Estimates from a network trained on simulations for possibly hypothetical materials (not first-principles results):

At the ML-r2SCAN, averaged at 300 K, over all directions level, HfTi2N4 (P4122) shows a mean hole mass of 0.74 mₑ.

At the ML-r2SCAN+rVV10 with HSE06 band edges level, orthorhombic Pd$_3$Te$_2$(010) on orthorhombic ZrGeTe$_4$(010) (remark: this method failed a lab check) shows an electron barrier of 0.47 eV.

According to ML-r2SCAN, the (11-22) surface of RbLiSiF6 (P312) (from the bulk band edges) has an ionization energy of 9.21 eV.

At the ML-r2SCAN+rVV10 level, LiMgP (No. 129) shows a predicted band gap of 1.91 eV.

According to ML-r2SCAN, Sc$_2$NiGaIn$_5$ (No. 38) has a shear modulus of 38.8 GPa.

At the ML-r2SCAN with HSE06 band edges level, Be vacancy in Be3P2 (Pn-3m) (remark: further charges may be stable) shows a transition level above valence band (+1/0) of 0.11 eV.

According to ML-r2SCAN, the SrTeF(112) surface (No. 129) has a work function of 3.49 eV.

According to ML-r2SCAN, Ca$_3$B$_2$N$_4$ (No. 71) has a mean lattice thermal conductivity with one isotope of each element at 300 K by the Boltzmann equation in r2SCAN of 5.5 W/(m K).

At the ML-r2SCAN level, Be$_2$PdSe$_2$S (No. 115) (temperature: 300) shows a mean lattice thermal conductivity with one isotope of each element at 300 K by the Boltzmann equation in r2SCAN of 24.8 W/(m K).

According to ML-r2SCAN, Si$_4$Bi$_3$ (No. 166) has a phonon-limited resistivity at 300 K of 21.5 μΩ cm.

At the ML-r2SCAN level, the AgNO$_2$(001) surface (No. 1) shows a surface energy of 0.23 J/m2.

According to ML-r2SCAN, Ge$_3$SnO (No. 127) has a shear modulus of 36.0 GPa.

According to ML-r2SCAN, the Ca$_2$Pd$_6$Al(100) surface (No. 225) has a surface energy of 1.37 J/m2.

At the ML-r2SCAN+U and HSE06 level, Bi$_2$VO$_5$ (No. 63) shows an electronic permittivity of 5.26.

According to ML-r2SCAN, the Ba$_2$Co$_3$Sb$_2$O$_2$(103) surface (No. 139) has a work function of 3.17 eV.

At the ML-r2SCAN level, Sr4N2S (Cmcm) shows a mean electron effective mass of 0.35 m_e.

At the ML-r2SCAN+U and HSE06 level, LiNiCo$_2$O$_4$ (No. 74) shows an electronic permittivity of 5.35.

According to ML-HSE06 + spin-orbit coupling, the junction between Si$_{0.8125}$Ge$_{0.0625}$Sn$_{0.125}$ and Si$_{0.84375}$Ge$_{0.125}$Sn$_{0.03125}$, pseudomorphic on Si$_{0.75}$Ge$_{0.25}$(001) (remark: this method failed a lab check) has an electron barrier from the first layer into the second of 0.01 eV.

According to ML-r2SCAN+U, FeTeO$_3$ (No. 62) has a predicted band gap of 2.76 eV.

At the ML-r2SCAN level, AcRe$_2$O$_8$Br (No. 12) shows a hole mass of 7.0 m_e.

According to ML-r2SCAN, the LaYSe$_3$(111) surface (No. 73) has an ionization energy of 5.58 eV.

At the ML-r2SCAN level, ZrRuSi on c-BN(001) shows an interface energy of 3.49 J/m².

At the ML-r2SCAN with HSE06 band edges level, a S-on-F substitution in AlF$_3$ (No. 63) (remark: further charges may be stable) shows a transition level above valence band (+1/0) of 3.60 eV.

At the ML-HSE06 + spin-orbit coupling level, the junction between SiGe (25% Ge) and In$_{0.5}$Al$_{0.5}$As$_{0.25}$P$_{0.75}$, pseudomorphic on InP(001) (remark: this method failed a lab check) shows an electron barrier from the first layer into the second of 0.71 eV.